Machine-learning estimates, not calculations

Q: What does ML-estimated r2SCAN+rVV10 give for a film of tetragonal tantalum tetratelluride (110) on perovskite gadolinium orthogallate (001) (remark: this method failed a lab check: work of separation)?
A: The ideal work of separation is 0.36 J m⁻².

Task: estimate the ML-estimated r2SCAN+rVV10 result for a film of antiperovskite Ti3InN(100) on hexagonal YGa2(10-11).
Answer: ideal work of separation 2.42 J m⁻²

Task: estimate the ML-estimated r2SCAN+rVV10 result for a film of cubic sodium bromide (100) on trigonal lanthanum oxysulfide (0001).
Answer: ideal work of separation 0.32 J m⁻²

Q: What does ML-estimated r2SCAN+rVV10 give for a film of orthorhombic lanthanum scandate (111) on orthorhombic calcium chloride (110)?
A: The ideal work of separation is 0.86 J m⁻².

Task: estimate the ML-estimated r2SCAN+rVV10 result for a film of hexagonal aluminum nitride (0001)A on hexagonal Ba4Ta2O9(0001).
Answer: ideal work of separation 1.5 J m⁻²

Task: estimate the ML-estimated r2SCAN+rVV10 result for Pbcn FeAl3Si2(001) on Pnma PtSi(100).
Answer: ideal work of separation 3.29 J m⁻²

Q: What does ML-estimated r2SCAN+rVV10 give for Fm-3m Th(100) on I4/mmm Ba2SnO4(001) (remark: this method failed a lab check: work of separation)?
A: The ideal work of separation is 1.14 J m⁻².

Q: What does ML-estimated r2SCAN+rVV10 give for a film of hexagonal hafnium(10-11) on tetragonal pentatungsten trisilicide (100)?
A: The ideal work of separation is 3.69 J m⁻².

Q: What does ML-estimated r2SCAN+rVV10 give for a film of tetragonal pentaniobium trisilicide (100) on cubic cesium hexachloroplumbate(IV) (100) (remark: this method failed a lab check: work of separation)?
A: The ideal work of separation is 1.18 J m⁻².

Task: estimate the ML-estimated r2SCAN+rVV10 result for P-6m2 TaN(10-11) on R-3m CuRhO2(01-12) (remark: this method failed a lab check: work of separation).
Answer: ideal work of separation 3.71 J m⁻²

Q: What does ML-estimated r2SCAN+rVV10 give for palladium(001) on a baryte-type barium sulfate (100) substrate (remark: this method failed a lab check: a work of adhesion's change between two substrates)?
A: The ideal work of separation is 0.63 J m⁻².

Q: What does ML-estimated r2SCAN+rVV10 give for a film of bcc molybdenum(110) on tetragonal copper cadmium tin sulfide (001) (remark: this method failed a lab check: work of separation)?
A: The ideal work of separation is 2.6 J m⁻².

Task: estimate the ML-estimated r2SCAN+rVV10 result for P63/mmc BN(0001) on I4/mmm Ba4As2O(001).
Answer: ideal work of separation 0.3 J m⁻²

Task: estimate the ML-estimated r2SCAN+rVV10 result for a film of hexagonal technetium(0001) on cubic holmium monotelluride (100).
Answer: ideal work of separation 2.33 J m⁻²

Q: What does ML-estimated r2SCAN+rVV10 give for a film of orthorhombic Pd2B(010) on trirutile magnesium bismuthate (100) (remark: this method failed a lab check: work of separation)?
A: The ideal work of separation is 4.47 J m⁻².

Q: What does ML-estimated r2SCAN+rVV10 give for a film of hexagonal ruthenium(0001) on rock-salt thulium nitride (100) (remark: this method failed a lab check: work of separation)?
A: The ideal work of separation is 2.51 J m⁻².

Q: What does ML-estimated r2SCAN+rVV10 give for a film of tetragonal lanthanum oxyfluoride (001) on pyrite-type ruthenium ditelluride (100)?
A: The ideal work of separation is 0.7 J m⁻².

Task: estimate the ML-estimated r2SCAN+rVV10 result for P63/mcm Mn5Ge3(10-10) on P4/mmm NbIr(101).
Answer: ideal work of separation 3.46 J m⁻²

Q: What does ML-estimated r2SCAN+rVV10 give for a film of trigonal titanium ditelluride (0001) on orthorhombic FeAl6(001)?
A: The ideal work of separation is 0.85 J m⁻².

Q: What does ML-estimated r2SCAN+rVV10 give for a film of hexagonal niobium gallium carbide (0001) on orthorhombic nickel monosilicide (111)?
A: The ideal work of separation is 4.61 J m⁻².

Task: estimate the ML-estimated r2SCAN+rVV10 result for a film of hexagonal palladium monotelluride (10-10) on monoclinic Ni3Sn4(20-1).
Answer: ideal work of separation 1.29 J m⁻²

Q: What does ML-estimated r2SCAN+rVV10 give for a film of cubic lithium sulfide (111) on hexagonal tungsten diselenide (0001)?
A: The ideal work of separation is 0.33 J m⁻².

Q: What does ML-estimated r2SCAN+rVV10 give for a film of bcc sodium(111) on cubic V3Ge(111)?
A: The ideal work of separation is 1.23 J m⁻².

Q: What does ML-estimated r2SCAN+rVV10 give for a film of rhombohedral Y6WO12(10-11) on orthorhombic calcium chloride (010)?
A: The ideal work of separation is 1.05 J m⁻².